Properties predicted by machine learning:

Crystal	Symmetry	System	Theory	Lattice thermal conductivity κ_pure of isotopically pure material [W m⁻¹ K⁻¹]
monoclinic AlFe₃AgSeS₄	P2₁, monoclinic	evaluated at temperature T = 300 K	ML-DFT (r2SCAN)	1.50